Predictions of a model fitted to DFT for materials that may not exist

Calculations on Pm-3n Mo3Ga(100) on R3m BaTiO3(11-20) with ML-r2SCAN+rVV10 (remark: this method failed a lab check) yield a work of interfacial separation of 1.84 J m-2.
Calculations on cubic Li3Sb(110)/trigonal PtSe2(0001), coincidence cell 2 with ML-r2SCAN+rVV10 (remark: this method failed a lab check) yield a work of interfacial separation of 0.52 J m-2.
Calculations on monoclinic Ni3Sn4(001)/cubic DyH2(111) with ML-r2SCAN+rVV10 (remark: this method failed a lab check) yield a work of interfacial separation of 1.69 J m-2.
With ML-r2SCAN+rVV10, we obtain for cubic SrS(100)/trigonal CaO2H2(0001) (remark: this method failed a lab check) a work of interfacial separation of 0.51 J m-2.